Estimated by a model fitted to DFT

compound & symmetry & case & method & remark & result \\
\hline
beta-Si3N4 & P63/m & Ba on Si's site next to Mg on Si's site & estimated HSE06 & shallow levels aren't counted & location of ε(-1/-2) above the valence band edge 1.82 eV \\
4H-SiC & P63mc & Be at a Si site next to an extra, interstitial N atom & ML-estimated HSE06 & shallow levels aren't counted & thermodynamic charge transition level (-1/-2) from the valence band 2.58 eV \\
In0.5Ga0.5As, with In and Ga in alternate (001) planes (the real alloy is mostly random) & - & 1NN complex of one Ba atom in place of a host Ga atom with the Te-on-As substitution & ML-predicted HSE06 & shallow levels aren't counted & E(+1/0) − E_VBM 0.02 eV \\
bulk 2H-WS2 & - & Ti on W's site next to interstitial O & ML-predicted HSE06 & shallow levels aren't counted & thermodynamic 0/-1 level above the valence band 0.37 eV \\
tetragonal SrTiO3 & I4/mcm & one S atom in place of a host O atom in the first coordination shell of the W-on-Ti substitution & surrogate HSE06 & shallow levels aren't counted & transition level for +6/+4 relative to the VBM 1.14 eV \\
zinc-blende InP & F-43m & substitutional Si on the In sublattice next to interstitial Cl & ML-HSE06 & shallow levels aren't counted & thermodynamic +2/0 level above the valence band 0.54 eV \\
sphalerite (ZnS) & - & C at a site normally held by Zn adjacent to Al at a site normally held by Zn & ML-predicted HSE06 & shallow levels aren't counted & transition level above valence band (+1/-1) 2.43 eV \\
monoclinic ZrO2 & P21/c & nearest-neighbor pair of a Cu_i interstitial and silver substituting for zirconium & ML-estimated HSE06 & shallow levels aren't counted & +1/0 charge-state transition energy above the VBM 1.04 eV \\
wurtzite GaN & - & substitutional Mn on the Ga site paired with Mn substituting for Ga at nearest-neighbour distance & surrogate HSE06 & shallow levels aren't counted & ε(0/-1) referenced to the valence band edge 1.69 eV \\
bixbyite Y2O3 & - & hydrogen atom at an interstitial site beside substitutional sulfur on the oxygen sublattice & estimated HSE06 & shallow levels aren't counted & transition level above valence band (+5/+3) 0.61 eV \\
hafnon, HfSiO4 & - & nearest-neighbor pair of a Re_Si substitution and substitutional lutetium on the hafnium sublattice & surrogate HSE06 & shallow levels aren't counted & ε(+2/+1) referenced to the valence band edge 2.54 eV \\
zircon-type ZrSiO4 & - & substitutional Y on the Si site as a nearest neighbour of the Hf-on-Si substitution & estimated HSE06 & shallow levels aren't counted & location of ε(+2/+1) above the valence band edge 0.1 eV \\
monoclinic HfO2 & - & nearest-neighbour configuration of Ca on the Hf sublattice and interstitial N & ML-predicted HSE06 & shallow levels aren't counted & -1/-3 thermodynamic level (from VBM) 3.22 eV \\
ZnTe & F-43m & first-neighbour pair formed by F on the Te sublattice and Hf substituting for Zn & ML-predicted HSE06 & shallow levels aren't counted & (+1/-1) level measured from the valence band maximum 1.64 eV \\
InGaZnO4 & P2/m & As on O's site next to interstitial Li, an ordered alloy & surrogate HSE06 & shallow levels aren't counted & +2/+1 level, VBM-referenced 1.55 eV \\
Hf0.5Zr0.5O2 in hafnia's polar orthorhombic form, with Hf and Zr in alternate (001) planes & - & Cd substituting for Zr beside a B atom occupying a Zr site & estimated HSE06 & shallow levels aren't counted & energy of the -1/-3 transition above the valence band top 1.64 eV \\
Si-I & - & S substituting for Si paired with an extra, interstitial Ni atom & surrogate HSE06 & shallow levels aren't counted & ε(+2/+1) − E_V 0.39 eV \\
monoclinic Ga2O3 & - & F_i interstitial next to an extra, interstitial Fe atom & ML-HSE06 & shallow levels aren't counted & E(0/-1) − E_VBM 4.12 eV \\
α-quartz SiO2 & - & interstitial Fe next to interstitial Si & surrogate HSE06 & shallow levels aren't counted & E(0/-1) − E_VBM 6.59 eV \\
wurtzite ZnO & - & C substituting for O and substitutional Al on the Zn site side by side & estimated HSE06 & shallow levels aren't counted & transition level above valence band (+1/0) 1.19 eV \\
bixbyite In2O3 & - & complex of Sc on the In site and an extra, interstitial Co atom & surrogate HSE06 & shallow levels aren't counted & transition level above valence band (+2/+1) 2.01 eV \\
hexagonal La2O3 & - & Sr_La-Ti_La pair & ML-HSE06 & shallow levels aren't counted & +1/0 level, VBM-referenced 0.61 eV \\
MgO & Fm-3m & S_O-Cr_i pair & ML-HSE06 & shallow levels aren't counted & energy of the +1/0 transition above the valence band top 4.93 eV \\
GaSb-I & - & As substituting for Ga as a nearest neighbour of Be occupying one Ga site & estimated HSE06 & shallow levels aren't counted & position of the +1/0 level above the VBM 0.44 eV \\